* La (111) on a Ta3N5 (110) (pseudobrookite type) substrate: ML-r2SCAN+rVV10 (remark: this method failed a lab check) work of separation 2.42 J/m^2